# Estimates from a network trained on simulations

Within ML-DFT (r2SCAN), CaLa2Pd2 (R-3) is found to have a ΔEf of -0.64 eV per atom.